ML estimates for possibly hypothetical materials (not calculations):

When AlMgAsSe (Pmn2₁) is calculated with ML-r2SCAN, the ion-clamped dielectric constant (r²SCAN) is 5.95. We ran ML-r2SCAN on amorphous Hf41Y20Si20Ti19 oxide (remark: a learned potential made the glass) and found that its DC dielectric constant is 16.3. When antifluorite-structured Li₂O(111) with a Co(0001) overlayer is calculated with ML-r²SCAN+rVV10 (remark: this method failed a lab check), the W_sep is 0.66 J m⁻². We ran ML-r2SCAN on Ru₄LaLu₃O₁₄ (R3̄m) (remark: without LO-TO splitting) and found that its highest phonon wavenumber at q = 0 (without LO–TO splitting) is 706 cm-1. We ran ML-r2SCAN on InAg₂Mg₃ (P3̄m1) and found that its plasma frequency is 6.96 eV. We ran ML-r²SCAN+rVV10 with HSE06 band edges on CoAl(110) on CdF2(110) (fluorite structure) and found that its φBn is 0.09 eV. We ran ML-r²SCAN+rVV10 on the K₃AuO(110)/CuAl(001) interface, fit 3 (remark: this method failed a lab check) and found that its W_sep is 1.34 J m⁻². We ran ML-r²SCAN+rVV10, without spin-orbit coupling, averaged at 300 K, over all directions on CrRb₄S₄ (P4₂/nmc) and found that its avg. mh* is 5.5 mₑ. When the Zn_Mg defect in Ga₂MgGeN₄ (I4̄2m) (under the most favorable growth conditions for the defect) is calculated with ML-r²SCAN with HSE06 band edges (remark: further charges may be stable), the midgap formation energy is 0.13 eV. We ran ML-r²SCAN+rVV10 on melt-quenched amorphous 46B₂O₃-32.1WO₃-21.9ZnO (mol%) (remark: a learned potential made the glass) and found that its formation energy per atom is -2.31 eV per atom. When the Cu_P defect in AlCuP₂S₆ (R3) is calculated with ML-r²SCAN with HSE06 band edges (remark: further charges may be stable), the (+1/0) CTL above the VBM is 0.60 eV. When melt-quenched amorphous Ge₂₆S₂₃Te₄₄Se₇ is calculated with ML-r2SCAN (remark: a learned potential made the glass), the DC dielectric constant is 15.3. We ran ML-HSE06 on Cd₅Tl₂Se₈ (I4̄m2) and found that its estimated energy gap is 0.96 eV. We ran an ML model of a learned potential on amorphous Ga11Ge6Se72S11 and found that its dens. is 3.99 g/cm3. When Pu₂VKS₄ (I4̄m2) is calculated with ML-HSE06, the estimated energy gap is 0.11 eV. We ran ML-HSE06, on the structure from r²SCAN on Mo₂ScO₆N (Pa3̄) and found that its ε∞ (HSE06) is 3.32. We ran ML-r²SCAN with hybrid band edges on amorphous Tm2O3 on monolayer WSe2 (remark: a learned potential made the glass; this method failed a lab check; 4f levels left out) and found that its conduction-band offset ΔEc (Tm₂O₃ minus WSe₂) is 2.48 eV. When amorphous Ge47Al35C18 oxide is calculated with ML-r²SCAN+rVV10 (remark: a learned potential made the glass), the formation energy per atom is -2.25 eV per atom. We ran ML-r2SCAN on Ga₂Sr₂O₅ (I4₁/a) and found that its B0 is 101 GPa. We ran ML-r²SCAN+rVV10 on CuAl2-structured Ta₂B(101) with a Cr(110) overlayer (remark: this method failed a lab check) and found that its W_sep is 4.35 J m⁻². We ran ML-r2SCAN on Nb and Ca on each other's sites in CaNbF7 (P21/m) (charge: 0) and found that its site-exchange energy for two neighboring atoms is 4.29 eV. We ran ML-r2SCAN on AlHfCu₂ (110) (Fm3̄m) and found that its r2SCAN-calculated hydrogen adsorption energy ΔE_H is -0.90 eV. We ran ML-HSE06 on the Mn_Zn defect in ordered Mg₀.₂₅Zn₀.₇₅S (P4̄3m) (remark: further charges may be stable) and found that its (+1/0) CTL above the VBM is 0.02 eV. When Pt₈Cu₃Ga₂ScHf₃ (P6̄2m) is calculated with ML-r2SCAN, the estimated energy gap is 0.00 eV. When Rb2PdTeO5 (Cmcm) is calculated with ML-r2SCAN, the E_f is -1.29 eV per atom. When Hf₃LaNa₆RbSe₁₁ (P2₁2₁2) is calculated with ML-r²SCAN+rVV10, the isotopically pure average lattice thermal conductivity at room temperature (r2SCAN, BTE) is 0.89 W/mK. We ran ML-r²SCAN with HSE06 band edges on the Al_Sn defect in SnBiSbO₆ (P3̄1c) (remark: further charges may be stable) and found that its (0/−1) CTL above the VBM is 0.28 eV. We ran ML-HSE06 on AlCdBaF₇ (C2/c) and found that its estimated energy gap is 7.27 eV. We ran ML-r²SCAN+rVV10 on the Sm–S exchange defect in SmKP₂S₇ (P2₁/c) (charge: 0) and found that its site-exchange energy for two neighboring atoms is 5.19 eV. We ran ML-r²SCAN+rVV10 on Zr₅N₂ (100) (C2/c) and found that its vacuum work function is 3.16 eV. We ran ML-r2SCAN on K₄SiSb₂F₁₄ (P1̄) and found that its high-frequency dielectric constant ε∞ is 2.18. When CeBaO₃ (Imma) is calculated with ML-r2SCAN, the εs is 32.2.